Estimated by a model fitted to DFT

Formula  Case  Method  Migration barrier [eV]
zinc blende gallium antimonide  Vac_Ga-mediated Mn_Ga diffusion, doubly positive  ML-estimated hybrid DFT (HSE06)  1.68